ML-r2SCAN+rVV10 with HSE06 band edges predicts that a Nb₃Au (110) contact to bismuth sulfide (100) (remark: this method failed a lab check) has an E_c − E_F at the interface of 0.10 eV. ML-r2SCAN+rVV10 with HSE06 band edges predicts that a Ti₂AlC (0001) contact to silicon (110), coincidence cell 4 (remark: this method failed a lab check) has an E_c − E_F at the interface of 0.45 eV. ML-r2SCAN+rVV10 with HSE06 band edges predicts that a zirconium trialuminide (001) contact to lead(II) oxide (100) (remark: this method failed a lab check) has an E_c − E_F at the interface of 0.61 eV. ML-r2SCAN+rVV10 with HSE06 band edges predicts that Fm-3m TiN(100) on Pm-3m RbAu(110) (remark: this method failed a lab check) has an E_c − E_F at the interface of -0.19 eV. ML-r2SCAN+rVV10 with HSE06 band edges predicts that a praseodymium hexaboride (111) contact to magnesium stannide (110) (remark: this method failed a lab check; 4f levels left out) has an E_c − E_F at the interface of 0.08 eV. ML-r2SCAN+rVV10 with HSE06 band edges gives a Cu₃Al (001) contact to AgLaOS (001) (remark: this method failed a lab check) an E_c − E_F at the interface of 1.59 eV. ML-r2SCAN+rVV10 with HSE06 band edges predicts that a sodium (111) contact to indium antimonide (100) (remark: this method failed a lab check) has an E_c − E_F at the interface of -0.35 eV. ML-r2SCAN+rVV10 with HSE06 band edges gives C2/m Ni3Sn4(001) on Pna21 ZnSiN2(100) (remark: this method failed a lab check) an E_c − E_F at the interface of 2.56 eV. ML-r2SCAN+rVV10 with HSE06 band edges predicts that a platinum (111) contact to lanthanum oxyorthosilicate (010) (remark: this method failed a lab check) has an E_c − E_F at the interface of 3.63 eV. ML-r2SCAN+rVV10 with HSE06 band edges gives Im-3m Na(100) on P-421m BaS3(101) (remark: this method failed a lab check) an E_c − E_F at the interface of 0.51 eV. ML-r2SCAN+rVV10 with HSE06 band edges gives a tetragonal molybdenum dioxide (101) contact to zinc oxide (101̄0) (remark: this method failed a lab check) an E_c − E_F at the interface of -0.16 eV. ML-r2SCAN+rVV10 with HSE06 band edges gives Pm-3m TmAu(100) on F-43m GaAs(110) (remark: this method failed a lab check; 4f levels left out) an E_c − E_F at the interface of 0.66 eV. ML-r2SCAN+rVV10 with HSE06 band edges gives a ruthenium aluminide (110) contact to indium niobate (110) (remark: this method failed a lab check) an E_c − E_F at the interface of 1.29 eV. ML-r2SCAN+rVV10 with HSE06 band edges predicts that a tungsten diphosphide (010) contact to tantalum borate (110) (remark: this method failed a lab check) has an E_c − E_F at the interface of 1.06 eV. ML-r2SCAN+rVV10 with HSE06 band edges gives an iron platinum (001) contact to tin dioxide (110), coincidence cell 2 (remark: this method failed a lab check) an E_c − E_F at the interface of -0.25 eV. ML-r2SCAN+rVV10 with HSE06 band edges gives Fm-3m La(111) on P4/mmm TlAlF4(001) (remark: this method failed a lab check) an E_c − E_F at the interface of 0.96 eV. ML-r2SCAN+rVV10 with HSE06 band edges gives a hafnium (0001) contact to sodium chloride (100) (remark: this method failed a lab check) an E_c − E_F at the interface of 1.39 eV. ML-r2SCAN+rVV10 with HSE06 band edges predicts that a zirconium diboride (101̄1) contact to ScAl₃C₃ (0001) (remark: this method failed a lab check) has an E_c − E_F at the interface of 0.72 eV. ML-r2SCAN+rVV10 with HSE06 band edges predicts that a Zr₂Ni (110) contact to boron arsenide (100) (remark: this method failed a lab check) has an E_c − E_F at the interface of 1.15 eV. ML-r2SCAN+rVV10 with HSE06 band edges gives R-3m PdCoO2(01-12) on Pnma GeSe(001), fit 4 (remark: this method failed a lab check) an E_c − E_F at the interface of 0.89 eV. ML-r2SCAN+rVV10 with HSE06 band edges gives a dinickel silicide (101) contact to In₄Sn₃O₁₂ (001) (remark: this method failed a lab check) an E_c − E_F at the interface of -0.35 eV. ML-r2SCAN+rVV10 with HSE06 band edges predicts that a Mo₃Te₄ (011̄2) contact to lanthanum lutetium oxide (100) (remark: this method failed a lab check) has an E_c − E_F at the interface of 4.15 eV. ML-r2SCAN+rVV10 with HSE06 band edges predicts that a Co₂FeAl (100) contact to hexagonal gallium nitride (112̄0) (remark: this method failed a lab check) has an E_c − E_F at the interface of 1.16 eV. ML-r2SCAN+rVV10 with HSE06 band edges gives P-6m2 WC(10-10) on I-42d AgGaTe2(110) (remark: this method failed a lab check) an E_c − E_F at the interface of 0.25 eV.